Machine-learning estimates for possibly hypothetical materials

Calculations on ZrMoSi4 (P4/mmm) with ML-r²SCAN yield a bulk modulus of 168 GPa.
Calculations on CuPtSi2 (P21/c) with ML-r²SCAN yield a bulk modulus of 161 GPa.
With ML-r²SCAN, we obtain for LaAu5 (F-43m) a bulk modulus of 119 GPa.
Calculations on BaAl4Sb2O12 (I4/m) with ML-r²SCAN yield a bulk modulus of 159 GPa.
With ML-r²SCAN+rVV10, we obtain for CsTl(SeH)2 (I4/m) a bulk modulus of 15.9 GPa.
With ML-r²SCAN, we obtain for Na4MgAgSb2 (P-3m1, no. 164) a bulk modulus of 26.6 GPa.
With ML-r²SCAN, we obtain for ZrGa2Ni2PRh15 (Amm2) a bulk modulus of 240 GPa.
Calculations on Ca2RhPdGe4 (Amm2, no. 38) with ML-r²SCAN yield a bulk modulus of 83 GPa.